According to an ML model of a dielectric-dependent hybrid + SOC, β-Al0.75In0.25GaO3/β-Al0.75In0.5Ga0.75O3 on β-Al1.25In0.25Ga0.5O3(001) (remark: this method failed a lab check) has a hole barrier from the first layer into the second of -0.17 eV.

According to an ML model of a dielectric-dependent hybrid + SOC, the NaNb0.25Sb0.75O3/KNbO3 interface, strained to SrTiO3 (001) (remark: this method failed a lab check) has a hole barrier from the first layer into the second of -0.58 eV.

According to an ML model of a dielectric-dependent hybrid + SOC, the CaHfO3/SrZr0.25Sn0.75O3 interface, strained to Ba0.5Pb0.5Zr0.5Ge0.5O3 (001) (remark: this method failed a lab check) has a hole barrier from the first layer into the second of 0.28 eV.

At the ML model of a dielectric-dependent hybrid + SOC level, the SrZr0.75Sn0.25O3/AgSbO3 interface, strained to PbSnO3 (001) (remark: this method failed a lab check) shows a hole barrier from the first layer into the second of -1.19 eV.

According to an ML model of a dielectric-dependent hybrid + SOC, the Na0.5Ag0.5TaO3/BaHf0.25Ti0.75O3 interface, strained to PbZrO3 (001) (remark: this method failed a lab check) has a hole barrier from the first layer into the second of 0.27 eV.

According to an ML model of a dielectric-dependent hybrid + SOC, the LaGaO3/Ba0.5Sr0.5Sn0.25Ti0.75O3 interface, strained to KTa0.5Nb0.5O3 (001) (remark: this method failed a lab check) has a hole barrier from the first layer into the second of -0.06 eV.

At the ML model of a dielectric-dependent hybrid + SOC level, PbZr0.75Ti0.25O3/Ba0.5Ca0.5Zr0.25Hf0.75O3 on BaZrO3(001) (remark: this method failed a lab check) shows a hole barrier from the first layer into the second of 1.13 eV.

According to an ML model of a dielectric-dependent hybrid + SOC, the β-AlIn0.25Ga0.75O3/β-Al0.25In0.5Ga1.25O3 interface, strained to β-Al1.5Ga0.5O3 (−201) (remark: this method failed a lab check) has a hole barrier from the first layer into the second of -0.45 eV.

At the ML model of a dielectric-dependent hybrid + SOC level, β-AlIn0.5Ga0.5O3/β-In0.25Ga1.75O3 on β-AlIn0.25Ga0.75O3(−201) (remark: this method failed a lab check) shows a hole barrier from the first layer into the second of 0.08 eV.

According to an ML model of a dielectric-dependent hybrid + SOC, the LaScO3/K0.5Ag0.5NbO3 interface, strained to KTaO3 (001) (remark: this method failed a lab check) has a hole barrier from the first layer into the second of -0.40 eV.

At the ML model of a dielectric-dependent hybrid + SOC level, Ba0.5Pb0.5Hf0.5Ti0.5O3/LaAl0.25Sc0.75O3 on SrTiO3(001) (remark: this method failed a lab check) shows a hole barrier from the first layer into the second of 0.68 eV.

According to an ML model of a dielectric-dependent hybrid + SOC, the NaSbO3/KTaO3 interface, strained to KNb0.75Sb0.25O3 (001) (remark: this method failed a lab check) has a hole barrier from the first layer into the second of -0.33 eV.

According to an ML model of a dielectric-dependent hybrid + SOC, the NaNbO3/Ba0.5Ca0.5Hf0.75Ge0.25O3 interface, strained to AgNbO3 (001) (remark: this method failed a lab check) has a hole barrier from the first layer into the second of 0.27 eV.

At the ML model of a dielectric-dependent hybrid + SOC level, the Ba0.5Ca0.5ZrO3/Ba0.5Sr0.5Zr0.75Sn0.25O3 interface, strained to Ba0.5Ca0.5ZrO3 (001) (remark: this method failed a lab check) shows a hole barrier from the first layer into the second of 0.06 eV.

At the ML model of a dielectric-dependent hybrid + SOC level, the β-Al1.25In0.25Ga0.5O3/β-(Al0.125Ga0.875)2O3 interface, strained to β-Al0.75Ga1.25O3 (001) (remark: this method failed a lab check) shows a hole barrier from the first layer into the second of -0.17 eV.

According to an ML model of a dielectric-dependent hybrid + SOC, Ba0.5Pb0.5ZrO3/Ba0.5Pb0.5SnO3 on CaTiO3(001) (remark: this method failed a lab check) has a hole barrier from the first layer into the second of 0.68 eV.